Within an ML model of a dielectric-dependent hybrid with spin–orbit coupling, the NaSbO<sub>3</sub>–BaSnO<sub>3</sub> heterointerface grown on LaAlO<sub>3</sub>(001) (remark: this method failed a lab check) is found to have an electron barrier from NaSbO<sub>3</sub> into BaSnO<sub>3</sub> of 0.38 eV. Within an ML model of a dielectric-dependent hybrid with spin–orbit coupling, the β-(In<sub>x</sub>Ga<sub>1−x</sub>)<sub>2</sub>O<sub>3</sub> (x = 0.25)–β-(In<sub>x</sub>Ga<sub>1−x</sub>)<sub>2</sub>O<sub>3</sub> (x = 0.125) heterointerface grown on β-Ga<sub>2</sub>O<sub>3</sub>(010) (remark: this method failed a lab check) is found to have an electron barrier from β-In<sub>0.5</sub>Ga<sub>1.5</sub>O<sub>3</sub> into β-In<sub>0.25</sub>Ga<sub>1.75</sub>O<sub>3</sub> of 0.27 eV. Within an ML model of a dielectric-dependent hybrid with spin–orbit coupling, β-Al0.75Ga1.25O3/β-Al0.25In0.25Ga1.5O3 on β-Al0.25Ga1.75O3(010) (remark: this method failed a lab check) is found to have an electron barrier from β-Al<sub>0.75</sub>Ga<sub>1.25</sub>O<sub>3</sub> into β-Al<sub>0.25</sub>In<sub>0.25</sub>Ga<sub>1.5</sub>O<sub>3</sub> of -0.81 eV. Within an ML model of a dielectric-dependent hybrid with spin–orbit coupling, La0.5Y0.5Sc0.25In0.75O3/SrHfO3 on LaYO3(001) (remark: this method failed a lab check) is found to have an electron barrier from La<sub>0.5</sub>Y<sub>0.5</sub>Sc<sub>0.25</sub>In<sub>0.75</sub>O<sub>3</sub> into SrHfO<sub>3</sub> of 0.73 eV. Within an ML model of a dielectric-dependent hybrid with spin–orbit coupling, the β-AlIn<sub>x</sub>Ga<sub>1−x</sub>O<sub>3</sub> (x = 0.25)–β-AlGaO<sub>3</sub> heterointerface grown on β-Al<sub>1.25</sub>In<sub>0.5</sub>Ga<sub>0.25</sub>O<sub>3</sub>(−201) (remark: this method failed a lab check) is found to have an electron barrier from β-AlIn<sub>0.25</sub>Ga<sub>0.75</sub>O<sub>3</sub> into β-AlGaO<sub>3</sub> of 0.15 eV. the AgTa<sub>x</sub>Nb<sub>1−x</sub>O<sub>3</sub> (x = 0.25)–SrSnO<sub>3</sub> heterointerface grown on KNbO<sub>3</sub>(001) was studied in an ML model of a dielectric-dependent hybrid with spin–orbit coupling (remark: this method failed a lab check), where its electron barrier from AgTa<sub>0.25</sub>Nb<sub>0.75</sub>O<sub>3</sub> into SrSnO<sub>3</sub> equals 0.75 eV. Within an ML model of a dielectric-dependent hybrid with spin–orbit coupling, the β-(Al<sub>x</sub>In<sub>1−x</sub>)<sub>2</sub>O<sub>3</sub> (x = 0.75)–β-(Al<sub>x</sub>Ga<sub>1−x</sub>)<sub>2</sub>O<sub>3</sub> (x = 0.25) heterointerface grown on β-Ga<sub>2</sub>O<sub>3</sub>(−201) (remark: this method failed a lab check) is found to have an electron barrier from β-Al<sub>1.5</sub>In<sub>0.5</sub>O<sub>3</sub> into β-Al<sub>0.5</sub>Ga<sub>1.5</sub>O<sub>3</sub> of -0.66 eV. the Ca<sub>x</sub>Pb<sub>1−x</sub>TiO<sub>3</sub> (x = 0.5)–Y<sub>0.5</sub>Bi<sub>0.5</sub>Al<sub>0.25</sub>Sc<sub>0.75</sub>O<sub>3</sub> heterointerface grown on KNbO<sub>3</sub>(001) was studied in an ML model of a dielectric-dependent hybrid with spin–orbit coupling (remark: this method failed a lab check), where its electron barrier from Ca<sub>0.5</sub>Pb<sub>0.5</sub>TiO<sub>3</sub> into Y<sub>0.5</sub>Bi<sub>0.5</sub>Al<sub>0.25</sub>Sc<sub>0.75</sub>O<sub>3</sub> equals 1.48 eV. Within an ML model of a dielectric-dependent hybrid with spin–orbit coupling, KTaO3/KNb0.5Sb0.5O3 on KNb0.5Sb0.5O3(001) (remark: this method failed a lab check) is found to have an electron barrier from KTaO<sub>3</sub> into KNb<sub>0.5</sub>Sb<sub>0.5</sub>O<sub>3</sub> of 0.49 eV. PbTiO3/SrHf0.5Ti0.5O3 on NaSbO3(001) was studied in an ML model of a dielectric-dependent hybrid with spin–orbit coupling (remark: this method failed a lab check), where its electron barrier from PbTiO<sub>3</sub> into SrHf<sub>0.5</sub>Ti<sub>0.5</sub>O<sub>3</sub> equals 1.00 eV. the NaNbO<sub>3</sub>–PbTi<sub>x</sub>Ge<sub>1−x</sub>O<sub>3</sub> (x = 0.75) heterointerface grown on SrSnO<sub>3</sub>(001) was studied in an ML model of a dielectric-dependent hybrid with spin–orbit coupling (remark: this method failed a lab check), where its electron barrier from NaNbO<sub>3</sub> into PbTi<sub>0.75</sub>Ge<sub>0.25</sub>O<sub>3</sub> equals 0.23 eV. Within an ML model of a dielectric-dependent hybrid with spin–orbit coupling, the PbHf<sub>x</sub>Ti<sub>1−x</sub>O<sub>3</sub> (x = 0.25)–AgTaO<sub>3</sub> heterointerface grown on KNbO<sub>3</sub>(001) (remark: this method failed a lab check) is found to have an electron barrier from PbHf<sub>0.25</sub>Ti<sub>0.75</sub>O<sub>3</sub> into AgTaO<sub>3</sub> of 0.37 eV.